Source of all values: a machine-learned model estimating the named method's output, not calculations or measurements. Some random noise has been added.

The surrogate r2SCAN functional places the interfacial segregation energy for the Yb/Si(001) heterointerface hosting an extra Mo atom between lattice sites (remark: an idealized interface) at about -1.8 eV.
For reference, the surrogate HSE06 binding energy (separated minus paired, all defects neutral) for BAs (F-43m) with the Na_i defect sitting right next to F substituting for As is 3.10 eV.
Estimated pair binding energy for a defect pair in bulk 2H-WSe2 with one B atom in place of a host W atom next to the Re-on-W substitution (remark: all defects neutral) (surrogate HSE06): 0.5 eV.
We report the surrogate r2SCAN solute segregation energy (energy with the dopant at its preferred interface site less that with it in the semiconductor) for Zr on Ge(001) with one H atom in an interstitial position at the interface (remark: an idealized interface) as -0.91 eV.
Q: What is the surrogate r2SCAN relaxed work of separation (cost per unit area of detaching the film, with the impurity on the more favourable face) for Sn(100) on α-cristobalite-type SiO2(111) with 3/4 ML of O where the two meet (remark: not checked against measurements)? A: 0.49 J/m2.
Evaluating the relaxed work of separation (impurity left on the energetically preferred surface) for CuPd(110) bonded to spinel-type ZnGa2O4(001) with Ti impurities at 4.3e14 cm⁻² in between (remark: this method failed a lab check: a work of adhesion's change between two substrates) with surrogate r2SCAN+rVV10 gives about 3.2 J/m².
The surrogate HSE06 result for the pair binding strength (energy by which the neutral pair lies below its separate neutral constituents) of the Ti_B substitutional defect and the H_N substitutional defect side by side in bulk hexagonal BN is 6.3 eV.
When the nearest-neighbour configuration of an extra Ni atom between lattice sites and the Pt_i defect in Si (Fd-3m) is treated with surrogate HSE06, the neutral complex binding energy is about 1.3 eV.
Checked the surrogate HSE06 interstitial-to-cluster binding energy for a vacancy whose nearest neighbours include one N in Ge with the Pd_i defect attached (remark: all defects neutral) and got 3.4 eV.
When the S-on-Si substitution at the Mo/SiGe(110) interface (remark: an idealized interface) is treated with surrogate r2SCAN, the segregation energy (dopant energy at the best interface site minus that inside the semiconductor) is -2.64 eV.
We report the surrogate r2SCAN segregation energy (dopant energy at the best interface site minus that inside the semiconductor) for an interface between NbCrN and Si(001) containing the Ge_Si substitutional defect (remark: an idealized interface) as -0.12 eV.
The entry for the Co(0001)/N-ended MoN(11-20) (δ-MoN structure) boundary decorated with O impurities at 6.3e14 cm⁻² (remark: not checked against measurements) records the surrogate r2SCAN relaxed separation energy per unit area as 0.9 J/m2.
Estimated pair stabilization energy (energy saved by combining two neutral defects into a neutral complex) for an interstitial H atom and an interstitial F atom on neighbouring sites in SiGe, ordered as zinc blende (the real alloy is random) (surrogate HSE06): 1.78 eV.
For a film of Ir(111) on V-ended VB2(0001) (aluminium diboride structure) with Cl at an areal density of 5.6 nm^-2 at the interface (remark: not checked against measurements), the work of separation expected from surrogate r2SCAN is about 0.0 J/m2.
